# Learned estimates of DFT results for real and hypothetical materials (not calculations)

According to ML-r2SCAN, a neutral vacant N site in monoclinic Ti2ThN4 in C2/m (N-rich conditions) has an energy of formation of 2.2 eV. According to ML-r2SCAN+rVV10, a neutral vacant Te site in monoclinic ZrAgRbTe3 in P21/m (Te-rich conditions) has an energy of formation of 2.0 eV.